Machine-learning estimates, not calculations

At the ML-r²SCAN+rVV10 level, cubic VN(100)/rhombohedral KLuS2(10-14) (remark: this method failed a lab check: work of separation) shows a work of separation (WoS) of 0.66 J/m2.

At the ML-r²SCAN+rVV10 level, H-phase Ti2AlN(0001)/body-centered cubic Na(111) shows a work of separation (WoS) of 1.56 J/m2.

At the ML-r²SCAN+rVV10 level, CaF2-type NiSi2(111)/hexagonal Zr5Ge3(10-10) shows a work of separation (WoS) of 3.4 J/m2.

According to ML-r²SCAN+rVV10, orthorhombic SrH2(100)/cubic Rb2PtCl6(111) has a work of separation (WoS) of 0.55 J/m2.

According to ML-r²SCAN+rVV10, Fm-3m La(100) on Pnma PtGe(011) has a work of separation (WoS) of 2.96 J/m2.

At the ML-r²SCAN+rVV10 level, P-6m2 WN(0001) on Fm-3m TiN(100) shows a work of separation (WoS) of 3.24 J/m2.

At the ML-r²SCAN+rVV10 level, rhombohedral Fe2O3(01-12)/cubic SrO(100) shows a work of separation (WoS) of 2.06 J/m2.

At the ML-r²SCAN+rVV10 level, hexagonal Tb(10-11)/tetragonal TaRu(101) shows a work of separation (WoS) of 3.25 J/m2.

At the ML-r²SCAN+rVV10 level, the TiAl(101)/C54-structured TiSi2(111) interface (remark: this method has passed no lab check, and failed one on pairs that react) shows an interfacial cleavage energy of 3 J/m2.

According to ML-r²SCAN+rVV10, the Au(001)/TiC(110) interface (remark: this method has passed no lab check, and failed one on pairs that react) has an interfacial cleavage energy of 2.86 J/m2.

At the ML-r²SCAN+rVV10 level, tetragonal SrGa4(101)/cubic GaAs(100) (remark: this method failed a lab check: work of separation) shows a work of separation (WoS) of 1.45 J/m2.

According to ML-r²SCAN+rVV10, cubic HfC(100)/cubic ZrRu(111) has a work of separation (WoS) of 3.2 J/m2.

According to ML-r²SCAN+rVV10, cubic LaCd(111)/hexagonal Ta3AlC2(0001) has a work of separation (WoS) of 2.86 J/m2.

At the ML-r²SCAN+rVV10 level, pyrite CoS2(100)/monoclinic Bi2Se3O10(100) (remark: this method failed a lab check: work of separation) shows a work of separation (WoS) of 0.33 J/m2.

According to ML-r²SCAN+rVV10, tetragonal Zr3Te(100)/face-centered cubic Pt(110) has a work of separation (WoS) of 5.4 J/m2.

According to ML-r²SCAN+rVV10, rhombohedral NaTmS2(10-14)/cotunnite-type BaH2(100) has a work of separation (WoS) of 0.91 J/m2.